Rough figures, taken from calculations and perturbed at random

According to approximate hybrid DFT (HSE06), B on C's site next to Mg on Si's site in 4H-SiC [P63mc] (remark: B_C–Mg_Si can rearrange into a lower defect) has a binding energy for B_C^{-} + Mg_Si^{-} → (B_C–Mg_Si)^{2-} (energy released on pairing) of 0.18 eV.